Machine-learning estimates, not calculations

{"formula": "C2/m Pt3Si(110) on P63mc GaN(10-10)", "xc": "estimated r2SCAN+rVV10", "remark": "this method failed a lab check: work of separation", "interface separation energy [J m-2]": 2.51}